Calculated results with some random noise added

{"formula": "hexagonal lanthana", "case": "v_O–v_O pair", "xc": "approximate HSE06 hybrid DFT", "remark": "v_O–v_O(+4) may not be converged", "E_bind (v_O^+2 + v_O^+2 ⇌ (v_O–v_O)^+4, isolated defects minus complex) [eV]": -1.12}
{"formula": "baddeleyite-type hafnia", "case": "Sn_Hf–C_O pair", "xc": "approximate HSE06 hybrid DFT", "remark": "the host may rearrange around C_O–Sn_Hf(+6); C_O–Sn_Hf(+6) may not be converged; the host may rearrange around C_O(+6); C_O(+6) may not be converged", "E_bind (C_O^+6 + Sn_Hf^0 ⇌ (C_O–Sn_Hf)^+6, isolated defects minus complex) [eV]": -0.38}
{"formula": "2H-tungsten disulphide", "sg": "P63/mmc", "case": "Mo_W–Cl_S pair", "xc": "approximate HSE06 hybrid DFT", "ε(+1/0) − Ev [eV]": 0.72}
{"formula": "aluminum nitride", "case": "S_N–Ga_Al pair", "xc": "approximate HSE06 hybrid DFT", "E_bind (Ga_Al^0 + S_N^+1 ⇌ (Ga_Al–S_N)^+1, isolated defects minus complex) [eV]": 0.42}
{"formula": "beta-gallium(III) oxide", "case": "Zn_Ga–Mg_Ga pair", "xc": "approximate HSE06 hybrid DFT", "remark": "the host may rearrange around Mg_Ga–Zn_Ga(+1)", "E_bind (Mg_Ga^0 + Zn_Ga^+1 ⇌ (Mg_Ga–Zn_Ga)^+1, isolated defects minus complex) [eV]": 0.63}
{"formula": "ZrSiO4", "sg": "I41/amd", "case": "vacancy of Zr next to interstitial H", "xc": "approximate HSE06 hybrid DFT", "remark": "the host may rearrange around v_Zr–H_i(+1); the host may rearrange around v_Zr(0)", "E_bind (v_Zr^0 + H_i^+1 ⇌ (v_Zr–H_i)^+1, isolated defects minus complex) [eV]": 1.85}
{"formula": "C-type scandia", "case": "v_Sc–F_O pair", "xc": "approximate HSE06 hybrid DFT", "remark": "the host may rearrange around F_O–v_Sc(+1)", "E_bind (F_O^+1 + v_Sc^0 ⇌ (F_O–v_Sc)^+1, isolated defects minus complex) [eV]": 1}
{"formula": "argutite (germania)", "case": "Al_Ge–Al_Ge pair", "xc": "approximate HSE06 hybrid DFT", "E_bind (neutral defects, isolated defects minus complex) [eV]": 0.27}
{"formula": "α-quartz SiO2", "sg": "P3221", "case": "Ge on Si's site next to Sn on Si's site", "xc": "approximate HSE06 hybrid DFT", "remark": "the host may rearrange around Ge_Si–Sn_Si(-2); a lower state of Ge_Si–Sn_Si(-2) may be missing", "E_bind (Ge_Si^-1 + Sn_Si^-1 ⇌ (Ge_Si–Sn_Si)^-2, isolated defects minus complex) [eV]": 0.62}
{"formula": "ZnS", "sg": "F-43m", "case": "Co migration by the interstitial mechanism, zinc-blende, charge +1, unpaired electrons: 2", "xc": "approximate r2SCAN meta-GGA", "Em (3D) [eV]": 0.47}
{"formula": "wurtzite GaN", "sg": "P63mc", "case": "F on N's site next to Si on Ga's site", "xc": "approximate HSE06 hybrid DFT", "ε(+3/+1) − Ev [eV]": 1.52}
{"formula": "silicon", "case": "Ni_i–In_Si pair", "xc": "approximate HSE06 hybrid DFT", "E_bind (In_Si^0 + Ni_i^0 ⇌ (In_Si–Ni_i)^0, isolated defects minus complex) [eV]": 1.04}
{"formula": "HfSiO4", "sg": "I41/amd", "case": "Al on Si's site next to F on O's site", "xc": "approximate HSE06 hybrid DFT", "E_bind (Al_Si^-1 + F_O^+1 ⇌ (Al_Si–F_O)^0, isolated defects minus complex) [eV]": 1.37}
{"formula": "4H-SiC", "sg": "P63mc", "case": "B on C's site next to Cl on C's site", "xc": "approximate HSE06 hybrid DFT", "E_bind (B_C^-1 + Cl_C^+3 ⇌ (B_C–Cl_C)^+2, isolated defects minus complex) [eV]": 1.36}
{"formula": "zinc-blende GaAs", "sg": "F-43m", "case": "C on As's site next to Si on As's site", "xc": "approximate HSE06 hybrid DFT", "E_bind (C_As^-1 + Si_As^-1 ⇌ (C_As–Si_As)^-2, isolated defects minus complex) [eV]": -0.19}
{"formula": "IGZO", "sg": "P2/m", "case": "Si_Ga–Al_Zn pair, an ordered alloy", "xc": "approximate HSE06 hybrid DFT", "E_bind (neutral defects, isolated defects minus complex) [eV]": 0.02}